Values estimated by a neural network for possibly hypothetical materials:

crystal, functional, remark, work of separation [J/m2]
hexagonal C(0001) grown on monoclinic Ta₂Se₃(101̄), ML-r2SCAN+rVV10, this method failed a lab check, 0.29
hexagonal CdSe(101̄0) grown on trigonal AgScSe₂(101̄0), ML-r2SCAN+rVV10, this method failed a lab check, 0.63
α-CaF₂(111) grown on rhombohedral Bi₄Te₃(011̄5), ML-r2SCAN+rVV10, this method failed a lab check, 0.24
cubic C(100) grown on orthorhombic ScSi(010), ML-r2SCAN+rVV10, this method failed a lab check, 3.69
H-phase Ti₂AlN(0001) grown on orthorhombic RuSb₂(110), ML-r2SCAN+rVV10, this method failed a lab check, 3.25
cubic SrS(100) grown on tetragonal CuGaTe₂(110), ML-r2SCAN+rVV10, this method failed a lab check, 0.39
Pm-3n W(110) on P42/mnm MnF2(100), ML-r2SCAN+rVV10, this method failed a lab check, 1.64
"C15 PrPt₂(111) grown on hexagonal CdSe(0001)B, lattice match 2", ML-r2SCAN+rVV10, this method failed a lab check, 2.14